Output of a DFT surrogate for known or invented materials.

* tetragonal Ba6TiCuSn7W7 [I41/a, no. 88]: ML-r2SCAN estimated band-gap energy 0.0 eV
* RhTe2/1L WSSe (Se side down) junction: ML-r2SCAN+rVV10 ideal work of separation (unrelaxed) 0.3 J/m²
* orthorhombic Na3AgO2(112) on top of tetragonal K2HgO2(001): ML-r2SCAN+rVV10 with HSE06 band edges ΔEv (Na3AgO2 relative to K2HgO2) 1.9 eV
* bilayer CuC2S2O6F6: ML-r2SCAN+rVV10 (remark: this method failed a lab check) ideal work of separation 0.16 J/m²
* ZnAs2 [C2/c], Zn migration by the vacancy mechanism, path: the easiest: ML-r2SCAN on a learned potential's paths E_mig 1.2 eV
* trigonal NaIrS2 [P-3m1, no. 164]: ML-r2SCAN+rVV10 estimated band-gap energy 1.4 eV
* glassy 67.9In2O3·15.6Y2O3·16.5ZnO: ML-r2SCAN+rVV10 (remark: a learned potential made the glass) formation energy relative to the pure elements -2.1 eV atom⁻¹
* hexagonal Zr6NiAu2 [P-62m, no. 189], (11-21)-oriented surface: ML-r2SCAN E_surf 1.7 J/m²
* glassy 94.7HfO2·5.3Ga2O3: ML-r2SCAN+rVV10 (remark: a learned potential made the glass) Young modulus 148 GPa
* glassy 44.7Al2O3·48.5HfO2·6.8Y2O3: ML-r2SCAN+rVV10 (remark: a learned potential made the glass) Young modulus 148 GPa
* cubic MgIn4S3 [P-43m, no. 215], (110)-oriented surface: ML-r2SCAN+rVV10 VBM depth below vacuum 4.6 eV
* rhombohedral V5Fe2Si [R3m, no. 160]: ML-r2SCAN enthalpy of formation -0.2 eV atom⁻¹
* monoclinic Sc2Ag2ZrSe5 [C2/m, no. 12], (10-1)-oriented surface: ML-r2SCAN+rVV10 VBM depth below vacuum 4.7 eV
* glassy 75HfO2·11GeO2·9ZrO2·5SiO2: ML-r2SCAN+rVV10 (remark: a learned potential made the glass) Young modulus 136 GPa
* monoclinic Sr6Bi2SbN [P21/c, no. 14]: ML-r2SCAN static εr 22
* rhombohedral Li2NdIO6 [R3, no. 146], V_O center: ML-HSE06 (remark: further charges may be stable; 4f levels left out) E(0/+1) - E_VBM 2.0 eV
* triclinic Sr2TiGePtO7 [P-1, no. 2], at T = 300 K: ML-r2SCAN isotope-pure lattice thermal conductivity (LTC) 3.2 W/m-K
* hexagonal Al4Te3S [P63mc, no. 186], (11-20)-oriented surface: ML-r2SCAN+rVV10 E_surf 0.7 J/m²
* In0.5Ga0.5As/In0.5Ga0.5As0.9375P0.0625 heterojunction, pseudomorphic on InP(001): ML-HSE06 with spin–orbit coupling (remark: this method failed a lab check) ΔEv (In0.5Ga0.5As relative to In0.5Ga0.5As0.9375P0.0625) 0.0 eV
* triclinic HfSe4Br [P-1, no. 2]: ML-r2SCAN+rVV10 hole effective mass 1.1 m_e
* trigonal KVCo2MoP4 [P3m1, no. 156]: ML-r2SCAN compression modulus 85 GPa
* Ca2YSbO6 [P21/c]: ML-r2SCAN+U and HSE06 static εr 18
* orthorhombic La5TaCu6 [Amm2, no. 38]: ML-r2SCAN, from the Fermi surface mean intraband plasma frequency 2.8 eV
* amorphous Hf0.9La0.1O1.95/InP heterojunction: ML-r2SCAN with hybrid band edges (remark: a learned potential made the glass; this method failed a lab check) ΔEc (Hf0.9La0.1O1.95 relative to InP) 2.6 eV
* SrCN2 [I-42d], (103) surface, from the bulk band edges: ML-r2SCAN VBM depth below vacuum 4.8 eV
* NaNbO3/K0.5Na0.5NbO3 heterojunction, pseudomorphic on AgNbO3(001): an ML model of a dielectric-dependent hybrid with spin–orbit coupling (remark: this method failed a lab check) ΔEv (NaNbO3 relative to K0.5Na0.5NbO3) -0.1 eV
* glassy Ge12Si9As22Sb38Se19: ML-r2SCAN+D3 (remark: a learned potential made the glass) energy of formation (E_form) 0.0 eV atom⁻¹
* Sn3AsS3 [P21/m]: ML-HSE06 estimated band-gap energy 0.0 eV
* Rh(100)/1L WSSe (S side down) junction: ML-r2SCAN+rVV10 with HSE06 band edges (remark: this method failed a lab check) n-type Schottky barrier 0.8 eV
* tetragonal Ir2PtGe7 [I4/mmm, no. 139], (112)-oriented surface: ML-r2SCAN work function Φ 4.6 eV
* monoclinic Si5O2N2 [P21, no. 4]: ML-r2SCAN hole effective mass 0.7 m_e
* orthorhombic MgTe2O5(010) on top of monoclinic HfO2(11-1): ML-r2SCAN+rVV10 with HSE06 band edges ΔEv (MgTe2O5 relative to HfO2) 1.3 eV